crystal, space group, case, theory, remark, result
Gd3GaO6, R-3, -, ML-r²SCAN+rVV10, -, incompressibility 159 GPa
Cu3Ta, No. 11, (12-2) surface plane, ML-r²SCAN, -, workfunction 4.63 eV
"amorphous S-Ge-Si-Ga-Se (32 at.% Ge, 13 at.% Si, 5 at.% Ga and 5 at.% Se, balance S)", -, -, ML-HSE, a learned potential made the glass, estimated E_gap (excl. tail states) 2.21 eV
1L-WSe2 with an a-ScTaO4 overlayer, -, -, ML-r²SCAN with hybrid band edges, a learned potential made the glass; this method failed a lab check, CBO (ScTaO4 − WSe2) 0.94 eV